Surrogate-model predictions

surrogate HSE06 gives Cd occupying one Ga site adjacent to N at an interstitial site in wurtzite GaN [P63mc] a binding energy of the +2 complex of 1.79 eV.
surrogate HSE06 gives an O interstitial beside Sc on the Si site in 4H-SiC a complex binding energy with E_F at the conduction band's bottom of -0.15 eV.